ML-r²SCAN gives tetragonal intermetallic YNi₄Ir₃ [P4/mmm] a Drude plasma energy ħΩ_p of 3.88 eV.